Estimated by a model fitted to DFT

Formula; Case; Functional; Pair binding energy for a Fermi level at the conduction band's bottom [eV]
3C-SiC; complex of silver on the silicon site and substitutional indium on the carbon sublattice; surrogate HSE06; 0.82